At the ML-r2SCAN+D3 level, Si13Sb12Te55Se20 glass (remark: a learned potential made the glass) shows a formation energy of -0.06 eV/atom. According to ML-r2SCAN+rVV10, the WSi2 (110)/single-layer Sb2Te3 junction has a unrelaxed work of separation of 1.38 J/m². At the ML-HSE06+SOC level, the junction between MgS1−xTex (x = 0.8125) and HgxMg1−xTe (x = 0.5625) grown on CdTe(001) (remark: this method failed a lab check) shows a hole barrier from the first layer into the second of -0.59 eV. At the ML-HSE06 hybrid DFT level, 64SiO2-36MgO glass (mol%) (remark: a learned potential made the glass) shows a predicted gap with tail states of 5.49 eV. According to ML-r2SCAN meta-GGA, MgEr on diamond(110) has an interface energy of 2.82 J/m². At the ML-r2SCAN+rVV10 with HSE06 band edges level, a CuBr (110)/rhombohedral LaAlO3 (10-14) junction shows a valence offset (film less substrate) of 2.47 eV. At the ML-r2SCAN meta-GGA level, tetragonal CaIr2Ge2 [#129] shows a bulk modulus of 149 GPa. At the ML-r2SCAN+rVV10 level, Sb5Te75Se20 glass (remark: a learned potential made the glass) shows a density of 5.57 g/cm³.